crystal; theory; remark; adhesion work (no more than twice the surface energy of the metal) [J m-2]
interface between Nb(110) and YPO4(100); ML-r2SCAN+rVV10; this method failed a lab check; 1.14
interface between Al(001) and V-terminated V2AlC(0001); ML-r2SCAN+rVV10; this method failed a lab check; 2.36
CoAl(110) on Si-ended Mo5Si3(110) (W5Si3 structure); ML-r2SCAN+rVV10; this method failed a lab check; 3.42
CuZn(110) on Pt-ended PtCoO2(0001) (delafossite structure); ML-r2SCAN+rVV10; this method failed a lab check; 3.14
interface between Ir(111) and Nb2C(0001); ML-r2SCAN+rVV10; this method failed a lab check; 6.0
interface between Mo(110) and PdSi(011); ML-r2SCAN+rVV10; this method failed a lab check; 3.81
interface between CuAu(101) and Nb-terminated NbB2(0001); ML-r2SCAN+rVV10; this method failed a lab check; 2.78
interface between Zn(0001) and Mg-terminated KMgF3(001); ML-r2SCAN+rVV10; this method failed a lab check; 0.359
interface between CuAu(101) and LiTaO3(11−20); ML-r2SCAN+rVV10; this method failed a lab check; 0.92
interface between Mo(110) and corundum-structured In2O3(01−12); ML-r2SCAN+rVV10; this method failed a lab check; 2.99
interface between CoAl(110) and SrHfO3(001); ML-r2SCAN+rVV10; this method failed a lab check; 1.56
interface between RuAl(110) and Hf-terminated SrHfO3(010); ML-r2SCAN+rVV10; this method failed a lab check; 1.47